BaTiF6 in P21/m; ML-DFT-r2SCAN; IR intensity of the most intense mode: 729 km/mol
BaZnCl2OF2 in P-1; ML-r2SCAN+U and HSE06; IR intensity of the most intense mode: 360 km/mol